Estimates, from a fitted model

Columns: ML-estimated lattice constant a [Å]; ML-estimated compression modulus [GPa]
Fe₀.₂₃Mg₀.₇₇Sb₂O₄ (No. 135): 8.91 56
InBaGeH (No. 156): 4.510 42.5
NSi (No. 88): 4.263 97
In0.96Ga0.04As (F-43m): 6.190 59
thulium palladium nickel germanide (TmPd₁.₈₃Ni₀.₁₇Ge) (No. 225): 7.99 129
scandium cadmium oxide (Sc₂CdO₄) (No. 227): 9.58 168
SrZnSi2As4 (I-4): 7.17 58
NdGe2Pd2 (I4/mmm): 4.291 114